Estimates, from a fitted model

# ML-estimated band gap [eV]; ML-estimated Debye temperature θ_D [K]; ML-estimated enthalpy of formation ΔH_f [eV/atom]; ML-estimated thermal expansion coefficient [10⁻⁶/K]
BaTi2(AsO5)2 | 3.20, 420, -2.52, 7.7
NdTc2Cl11 | 1.96, 170, -1.37, 22.9
Mg0.8Zn0.2O | 6.04, 790, -2.85, 11.7
CsGa2TlO5 | 2.71, 290, -1.76, 9.9
Zn0.99Cd0.01Te | 2.26, 220, -0.60, 8.2
Zn0.51Cd2.49P2 | 0.80, 230, -0.23, 14.3
Al4IrO8 | 2.65, 690, -2.82, 5.6
TlPd2Br5 | 1.68, 120, -0.58, 24.6
Sn0.32Ge0.68S2 | 3.05, 220, -0.46, 9.9
Ge1.96Sn0.04SSe | 1.33, 240, -0.31, 13.7
Mg4As2I3 | 2.44, 220, -1.03, 21.2
NaSb(AsS3)2 | 1.96, 200, -0.39, 21.1
Li0.99Rb0.01IrF6 | 1.57, 250, -2.01, 26.0
Al0.09In0.91As | 0.61, 250, -0.32, 5.3
Ca3YSe7 | 1.61, 250, -1.69, 15.5
Zn0.97Cd0.03GeP2 | 2.03, 430, -0.27, 6.4
ZnTe0.94As0.06 | 2.05, 230, -0.58, 8.3
BaZnAsCl | 1.50, 260, -1.52, 18.5
Tl2PPd3S6 | 1.79, 170, -0.41, 16.6
WSe1.66S0.34 | 1.74, 230, -0.68, 8.1
Zn5P4 | 1.25, 350, -0.33, 11.7
SnGe0.05Si0.95O4 | 4.83, 570, -2.46, 4.8
BaWTiO6 | 3.31, 370, -2.92, 7.6
YPSe0.06O3.94 | 7.81, 540, -3.37, 5.7
LiTa2.4Nb0.6Bi4O12 | 3.36, 310, -2.19, 8.9
LiH2N0.94Sb0.06 [I-4, no. 82] | 3.94, 480, -0.44, 25.6
GdH2BrO5 | 4.95, 300, -1.41, 23.5
Dy2Be2SiO7 | 6.86, 580, -3.52, 6.9
Ba2FeAs0.8Sb0.2S5 | 1.35, 230, -1.34, 13.1
GaAs0.14P0.86 | 2.12, 420, -0.50, 5.3
SrCu2Se2 [Pnma] | 2.00, 230, -1.03, 16.7
Ag2Hg0.94Mg0.06SiS4 | 2.21, 210, -0.44, 6.2